Surrogate-model predictions

* monoclinic HfO2 (P21/c), single P atom replacing Hf with an interstitial H atom as its nearest neighbour: estimated HSE06 binding energy (positive if they attract) (P_Hf(-1) + H_i(+1) → P_Hf–H_i(0)) 1.88 eV
* 4H-silicon carbide, vanadium on the Si site next to a vanadium interstitial defect: surrogate hybrid DFT (HSE06) complex binding energy (energy cost of separating the pair) for (vanadium_Si-vanadium_i)^0 formed from vanadium_Si^1- + vanadium_i^1+ 1.78 eV